SrSbF<sub>7</sub> (P2<sub>1</sub>/m, No. 11) was studied in ML-r2SCAN + spin-orbit coupling, where its valence-band spin-splitting coefficient α equals 0.0000 eV Å.

Within ML-r2SCAN + spin-orbit coupling, ZrThCa<sub>2</sub>P<sub>4</sub>O<sub>16</sub> (C2/c, No. 15) is found to have a spin-orbit-induced spin splitting in the conduction band of 0.0 meV.

Al<sub>7</sub>Sn<sub>2</sub>Sc<sub>3</sub> (P2<sub>1</sub>/c, No. 14) was studied in ML-r2SCAN, where its interband part of Im ε(ω) at a photon energy of 2 eV equals 29.9.

Within ML-r2SCAN shifted to the HSE06 gap, TaBi<sub>3</sub>O<sub>8</sub> (P-1, No. 2) is found to have a static refractive index n(0) of 2.37.

Within ML-r2SCAN, SnZn<sub>24</sub>Mg<sub>11</sub>O<sub>36</sub> (Fmm2, No. 42) is found to have an energy spacing of the two uppermost valence bands of 1.849 eV.

Within ML-HSE06, C15H14Si2 (Fdd2) is found to have an estimated E<sub>g</sub>^SOC of 4.35 eV.

Within ML-r2SCAN+rVV10, R-3 CrCl3(0001) on Pm-3m CsPbCl3(100) is found to have an interfacial dipole of 0.10 eV.

Within ML-r2SCAN with HSE06 band edges, S replacing O in AlIn<sub>3</sub>O<sub>6</sub> (R-3, No. 148) (defect formation energy minimized over growth conditions) (remark: further charges may be stable) is found to have a defect formation energy of the 0 charge state for E<sub>F</sub> at the valence band edge of 2.12 eV.

Rh<sub>6</sub>FeZn<sub>9</sub>Zr<sub>3</sub> (Pc, No. 7) was studied in ML-r2SCAN+rVV10, where its absorption cross section per unit volume of a small sphere in water from 400 to 700 nm equals 12.7 μm²/μm³.

Co<sub>2</sub>Zn<sub>2</sub>Mg<sub>3</sub>H<sub>2</sub> (Pc, No. 7) was studied in ML-r2SCAN, where its negative ratio of transverse to axial strain equals 0.247.

SrAgYSe3 (C2/m) was studied in ML-r2SCAN, where its conduction-band effective mass along c equals 0.47 mₑ.

SrMg7Sn7Br3 (Cmc21) was studied in ML-r2SCAN, where its CIELAB lightness L* equals 74.1.

Within ML-r2SCAN, SrRa<sub>3</sub>Ge<sub>2</sub>O<sub>8</sub> (P-3m1, No. 164) is found to have a theoretical density of 6.87 g/cm³.

Within ML-r2SCAN+U+rVV10 shifted to the HSE06 gap, MoCoTeO<sub>6</sub> (P2<sub>1</sub>2<sub>1</sub>2, No. 18) is found to have a lowest photon energy with direct absorption coefficient α<sub>dir</sub> ≥ 1 μm⁻¹ of 3.78 eV.

FeMoCa (Amm2, No. 38) was studied in ML-r2SCAN, where its Drude plasma energy (maximum over directions) equals 2.69 eV.

GaIn<sub>2</sub>BaGe (Imm2, No. 44) was studied in ML-r2SCAN, where its visible light transmission (VLT) through a 10 nm film equals 16.7 %.